{"formula": "ScNiGa2/CdSe(10-10) Schottky junction", "xc": "ML-r²SCAN with HSE06 band edges", "remark": "this method failed a lab check", "electron barrier [eV]": -0.3}
{"formula": "Hf2Ni/In2AsP(110) Schottky junction", "xc": "ML-r²SCAN with HSE06 band edges", "remark": "this method failed a lab check", "electron barrier [eV]": -0.1}
{"formula": "Rh2Sn/GaAs(100) Schottky junction", "xc": "ML-r²SCAN with HSE06 band edges", "remark": "this method failed a lab check", "electron barrier [eV]": 0.7}
{"formula": "Ni2In/H-terminated diamond(100) Schottky junction", "xc": "ML-r²SCAN with HSE06 band edges", "remark": "this method failed a lab check", "electron barrier [eV]": 4.8}
{"formula": "Hf5Sn3/InGaP2(001) Schottky junction", "xc": "ML-r²SCAN with HSE06 band edges", "remark": "this method failed a lab check", "electron barrier [eV]": 0.8}
{"formula": "ZrRu/β-Ga2O3(001) Schottky junction", "xc": "ML-r²SCAN with HSE06 band edges", "remark": "this method failed a lab check", "electron barrier [eV]": -0.1}
{"formula": "Ti5Sn3/AlGaSb2(001) Schottky junction", "xc": "ML-r²SCAN with HSE06 band edges", "remark": "this method failed a lab check", "electron barrier [eV]": 0.5}
{"formula": "AuGa2 on CdTe(110)", "xc": "ML-r²SCAN with HSE06 band edges", "remark": "this method failed a lab check", "electron barrier [eV]": 0.3}
{"formula": "Nb5Si3/InP(100) Schottky junction", "xc": "ML-r²SCAN with HSE06 band edges", "remark": "this method failed a lab check", "electron barrier [eV]": 0.4}
{"formula": "Fe3Pt/Si(110) Schottky junction, with segregated Se", "xc": "ML-r²SCAN with HSE06 band edges", "remark": "this method failed a lab check", "electron barrier [eV]": 0.4}
{"formula": "TaNi3/GaN(0001) Schottky junction", "xc": "ML-r²SCAN with HSE06 band edges", "remark": "this method failed a lab check", "electron barrier [eV]": 0.9}
{"formula": "K on α-Ga2O3(0001)", "xc": "ML-r²SCAN with HSE06 band edges", "remark": "this method failed a lab check", "electron barrier [eV]": 0.4}
{"formula": "LuB2/Ge(111) Schottky junction", "xc": "ML-r²SCAN with HSE06 band edges", "remark": "this method failed a lab check", "electron barrier [eV]": 0.4}
{"formula": "VB/AlGaN2(10-10) Schottky junction", "xc": "ML-r²SCAN with HSE06 band edges", "remark": "this method failed a lab check", "electron barrier [eV]": 1.7}
{"formula": "Rh2P/H-terminated diamond(111) Schottky junction", "xc": "ML-r²SCAN with HSE06 band edges", "remark": "this method failed a lab check", "electron barrier [eV]": 4.8}
{"formula": "Ti2AlN/diamond(110) Schottky junction", "xc": "ML-r²SCAN with HSE06 band edges", "remark": "this method failed a lab check", "electron barrier [eV]": 4.4}
{"formula": "Ti3Ir on AlP(001)", "xc": "ML-r²SCAN with HSE06 band edges", "remark": "this method failed a lab check", "electron barrier [eV]": 0.5}
{"formula": "TiRe/Si(100) Schottky junction, with segregated H", "xc": "ML-r²SCAN with HSE06 band edges", "remark": "this method failed a lab check", "electron barrier [eV]": 0.3}
{"formula": "Pt3In/Ge(111) Schottky junction", "xc": "ML-r²SCAN with HSE06 band edges", "remark": "this method failed a lab check", "electron barrier [eV]": 0.7}
{"formula": "NiSb2 on ZnS(001)", "xc": "ML-r²SCAN with HSE06 band edges", "remark": "this method failed a lab check", "electron barrier [eV]": 1.7}
{"formula": "ScIn3 on Si(111), with segregated Sn", "xc": "ML-r²SCAN with HSE06 band edges", "remark": "this method failed a lab check", "electron barrier [eV]": 0.3}
{"formula": "HfSn/AlAs(001) Schottky junction", "xc": "ML-r²SCAN with HSE06 band edges", "remark": "this method failed a lab check", "electron barrier [eV]": 0.7}
{"formula": "HfNi2Ga/InP(100) Schottky junction", "xc": "ML-r²SCAN with HSE06 band edges", "remark": "this method failed a lab check", "electron barrier [eV]": 0.3}
{"formula": "CoSi/GaP(100) Schottky junction", "xc": "ML-r²SCAN with HSE06 band edges", "remark": "this method failed a lab check", "electron barrier [eV]": 1.3}